Estimated by a model fitted to DFT

Ca$_{2}$Al$_{2}$O$_{5}$ (010) grown on NdAlO$_{3}$ (11$\bar{2}$0); ML-predicted r2SCAN+rVV10; work of separation (WoS) 2.74 J/m²
Cmcm SnSe(010) on P42/mnm ZnSb2O6(100); ML-predicted r2SCAN+rVV10; work of separation (WoS) 0.73 J/m²